Learned estimates of DFT results:

| compound | space group | theory | direct optical absorption onset E_onset at 1 μm⁻¹ [eV] |
|---|---|---|---|
| C₂Cu₄Ag₂N₂O₆S | P2₁/c | ML-r2SCAN+rVV10 shifted to the HSE06 gap | 2.75 |
| LaSb₃O₉ | C2/m | ML-r2SCAN shifted to the HSE06 gap | 4.21 |
| CuK₃P₂S₇ | P2₁/c | ML-r2SCAN+rVV10 shifted to the HSE06 gap | 3.57 |
| potassium yttrium double sulfate | R-3 | ML-r2SCAN shifted to the HSE06 gap | 7.83 |
| C24H42P2Br2Pd | P-1 | ML-r2SCAN+rVV10 shifted to the HSE06 gap | 3.78 |
| LiRbSiF₆ | P312 | ML-r2SCAN shifted to the HSE06 gap | 9.87 |
| Na₆PdF₁₂ | P1 | ML-r2SCAN shifted to the HSE06 gap | 1.83 |
| Ba₆OSe₃S₂ | C2/m | ML-r2SCAN+rVV10 shifted to the HSE06 gap | 3.04 |
| Cs₃BrCl₂ | Immm | ML-r2SCAN+rVV10 shifted to the HSE06 gap | 5.92 |
| V₃MnO₈ | C2 | ML-r2SCAN+U shifted to the HSE06 gap | 2.31 |
| ordered Cs₁.₅K₀.₅WBr₆ | P2/m | ML-r2SCAN+U+rVV10 shifted to the HSE06 gap | 1.23 |
| MoO₅Se | I4/m | ML-r2SCAN+rVV10 shifted to the HSE06 gap | 3.50 |
| In₂Cr₂ClO₈F | C2/m | ML-r2SCAN shifted to the HSE06 gap | 3.56 |
| BiSc2O5 | Pc | ML-r2SCAN+rVV10 shifted to the HSE06 gap | 2.03 |
| Tl₄Pu₃Ce₃Cs₂S₁₂ | P-42₁m | ML-r2SCAN+rVV10 shifted to the HSE06 gap | 2.41 |
| C₈H₁₃Br₂N₃O₃S | P2₁ | ML-r2SCAN+rVV10 shifted to the HSE06 gap | 3.97 |
| SnTiZrO₆ | P4₂nm | ML-r2SCAN shifted to the HSE06 gap | 4.36 |
| FeY₃O₆ | Cmc2₁ | ML-r2SCAN+U shifted to the HSE06 gap | 4.45 |
| MnPbF₆ | F222 | ML-r2SCAN+U shifted to the HSE06 gap | 3.82 |
| Ba2CeCl8 | C2/m | ML-r2SCAN+rVV10 shifted to the HSE06 gap | 2.92 |
| Ca₃TeSe₂ | Immm | ML-r2SCAN+rVV10 shifted to the HSE06 gap | 3.41 |
| IrSbSe | P2₁3 | ML-r2SCAN shifted to the HSE06 gap | 2.18 |
| SnAg₂BaSe₄ | I222 | ML-r2SCAN+rVV10 shifted to the HSE06 gap | 2.07 |
| Ti₄Ga₂Ba₃O₁₄ | P321 | ML-r2SCAN shifted to the HSE06 gap | 5.04 |